A fitted model's guesses for materials that may not exist:

ML-r²SCAN run on Hf6Nb3C2N [P63mc] finished: bulk resistivity at room temperature = 92 μΩ-cm
ML-r²SCAN run on LiMgNiSc [F-43m, #216] finished: bulk resistivity at room temperature = 16.8 μΩ-cm
ML-r²SCAN run on A15 Ta3Sb finished: bulk resistivity at room temperature = 66 μΩ-cm
ML-r²SCAN run on LaY3NbFe3Ni4 [Pnma, #62] finished: bulk resistivity at room temperature = 122 μΩ-cm
ML-PBEsol run on Mn4Pd3Au9 [Pm-3m, #221] finished: bulk resistivity at room temperature = 7.9 μΩ-cm
ML-PBEsol + spin-orbit coupling run on Ca6YZn13Ga9Ni3 [P-31m, #162] finished: bulk resistivity at room temperature = 37.1 μΩ-cm
ML-r²SCAN run on YSc2Mg [P4mm, #99] finished: bulk resistivity at room temperature = 67 μΩ-cm
ML-r²SCAN run on Sc3SiS2 [Immm] finished: bulk resistivity at room temperature = 17.1 μΩ-cm
ML-r²SCAN run on SiNi2Al [Pmma] finished: bulk resistivity at room temperature = 10.3 μΩ-cm
ML-r²SCAN run on LiNb2O4 [Pnnm, #58] finished: bulk resistivity at room temperature = 72 μΩ-cm
ML-r²SCAN run on TiZr2C3 [P-3m1, #164] finished: bulk resistivity at room temperature = 16.5 μΩ-cm
ML-PBEsol run on Pd6PtAu2 [C2/m, #12] finished: bulk resistivity at room temperature = 13.6 μΩ-cm
ML-r²SCAN run on Dy2IrPt [Fm-3m] finished: bulk resistivity at room temperature = 9.2 μΩ-cm
ML-r²SCAN run on Li3Pb [Fm-3m] finished: bulk resistivity at room temperature = 18.4 μΩ-cm
ML-PBEsol run on YbMn6Ge6 [P6/mmm, #191] finished: bulk resistivity at room temperature = 77 μΩ-cm
ML-r²SCAN run on Hf4Ag3 [P6/mmm, #191] finished: bulk resistivity at room temperature = 27.6 μΩ-cm
ML-PBEsol + spin-orbit coupling run on Lu2UMn6 [Fd-3m] finished: bulk resistivity at room temperature = 119 μΩ-cm
ML-r²SCAN run on Li3Tm6Ni5Ge7 [P4/nmm, #129] finished: bulk resistivity at room temperature = 46.2 μΩ-cm
ML-PBEsol + spin-orbit coupling run on Ce3Pd5Si [Imma, #74] finished: bulk resistivity at room temperature = 96 μΩ-cm
ML-r²SCAN run on Mg2ScTi3Cu2B2 [Cm, #8] finished: bulk resistivity at room temperature = 60 μΩ-cm
ML-r²SCAN run on Mn12Nb2Si3Ge4 [C2/m, #12] finished: bulk resistivity at room temperature = 124 μΩ-cm
ML-r²SCAN run on Ca2Ta3MnPd6Rh9 [P2/m, #10] finished: bulk resistivity at room temperature = 32.2 μΩ-cm
ML-r²SCAN run on CaRh2P2 [I4/mmm] finished: bulk resistivity at room temperature = 45.5 μΩ-cm
ML-r²SCAN run on PrPtSi [Pnma] finished: bulk resistivity at room temperature = 71 μΩ-cm
ML-r²SCAN run on Pd2Sn3 [Cmmm, #65] finished: bulk resistivity at room temperature = 16.7 μΩ-cm
ML-r²SCAN run on GaMgZn [P-62m] finished: bulk resistivity at room temperature = 14.2 μΩ-cm
ML-r²SCAN run on GdNi7B3 [Pca21, #29] finished: bulk resistivity at room temperature = 35.3 μΩ-cm
ML-PBEsol run on Sc3VC3 [Cmcm] finished: bulk resistivity at room temperature = 58 μΩ-cm
ML-r²SCAN run on ScZnSb [F-43m] finished: bulk resistivity at room temperature = 45.2 μΩ-cm
ML-r²SCAN run on CoNi2Cu4 [R-3m, #166] finished: bulk resistivity at room temperature = 4.14 μΩ-cm
ML-r²SCAN run on Ti8C3As2N3 [P-3m1] finished: bulk resistivity at room temperature = 42.6 μΩ-cm
ML-r²SCAN run on Mn4Tl3As4 [I4/mmm] finished: bulk resistivity at room temperature = 110 μΩ-cm